Estimated by a model fitted to DFT

compound; method; remark; result
P-4m2 InGaP2(112) [zincblende (110)] on Cc Cu2GeSe3(010); surrogate r2SCAN+rVV10; -; work of separation (WoS) 1.52 J m⁻²
R-3m Cs2O(10-14) deposited on R-3m RbTmS2(10-11); surrogate r2SCAN+rVV10; -; work of separation (WoS) 0.52 J m⁻²
Cmcm TiSi2(001) deposited on Pnma Sr2Sn(001); surrogate r2SCAN+rVV10; this method failed a lab check: work of separation; work of separation (WoS) 1.12 J m⁻²
I4_1md NbP(001) deposited on I4/mcm Zr2Si(001); surrogate r2SCAN+rVV10; -; work of separation (WoS) 4.72 J m⁻²
Im-3m Ta(110) on I-42d CdSnAs2(110); surrogate r2SCAN+rVV10; this method failed a lab check: work of separation; work of separation (WoS) 2.72 J m⁻²
I4_1md NbAs(001) deposited on Pm-3m ScPt(110); surrogate r2SCAN+rVV10; -; work of separation (WoS) 3.33 J m⁻²
Fm-3m ThGe(100) deposited on Fm-3m LaSe(100); surrogate r2SCAN+rVV10; -; work of separation (WoS) 1.93 J m⁻²
Fm-3m Cu(100) deposited on P4/nmm NdSF(001); surrogate r2SCAN+rVV10; this method failed a lab check: work of separation; work of separation (WoS) 1.32 J m⁻²
Cmcm YGe(001) on Fm-3m ErSb(100); surrogate r2SCAN+rVV10; -; work of separation (WoS) 1.19 J m⁻²
Fm-3m Pb(111) deposited on I4_1md NbP(001); surrogate r2SCAN+rVV10; -; work of separation (WoS) 2.55 J m⁻²
Au(111)–rock salt-type BaO(110) interface; surrogate r2SCAN+rVV10; this method failed a lab check: a work of adhesion's change between two substrates; interfacial cleavage energy 0.85 J m⁻²
K(110)–lithium niobate-type LiTaO3(11−20) interface; surrogate r2SCAN+rVV10; this method failed a lab check: a work of adhesion's change between two substrates; interfacial cleavage energy 0.91 J m⁻²